Rough figures, taken from calculations and perturbed at random.

For the band offset VBM(Mo0.75W0.25S2) − VBM(GaTe) for monolayer GaTe stacked on monolayer Mo0.75W0.25S2 (remark: this method failed a lab check: barrier for holes), the approximate r2SCAN+rVV10 with HSE06 band edges value is about -0.10 eV.
Checked the approximate r2SCAN+rVV10 with HSE06 band edges band offset CBM(Mo0.5W0.5Te2) − CBM(PtSe2) for monolayer Mo0.5W0.5Te2 stacked on monolayer PtSe2 and got 0.21 eV.
Question: For a (11-22) grain boundary in Ru with O in hole 1 and its roomy atom taken out and its tight atom taken out, what is the grain boundary segregation energy per defect in approximate r2SCAN (VASP, on a learned potential's structure, cutoff ev: 450, mesh ang: 32, semicore: True)? Answer: -1.2 eV.
For the rhombohedral Bi2Te2S(0001)/α-Zn2SiO4(21-31) interface, the work of separation expected from approximate r2SCAN+rVV10 is 0.4 J/m^2.
Based on approximate DFT-r2SCAN, the unrelaxed work of separation for HfO2 with a Sr3Ta overlayer (remark: a learned potential made the glass) is estimated at about 2.7 J/m^2.
Estimated work of separation for the cubic FeCo(110)/hexagonal CrSb(10-10) interface (approximate r2SCAN+rVV10): 2.65 J/m^2.
The value we adopt for the approximate DFT-HSE06 ΔEm ([0 1 0] direction) of interstitial Ge diffusion in β-Ga2O3 (C2/m, +2 charge state) is about 0.77 eV.
Question: For P-43m Cu3NbSe4(100) on Fd-3m Ge(100), what is the band offset CBM(Cu3NbSe4) − CBM(Ge) in approximate r2SCAN+rVV10 with HSE06 band edges? Answer: about 0.6 eV.
In the case of γ-Ca2GeO4(100) deposited on o-Zr3N4(100), the band offset CBM(Ca2GeO4) − CBM(Zr3N4) from approximate r2SCAN+rVV10 with HSE06 band edges is 1.66 eV.
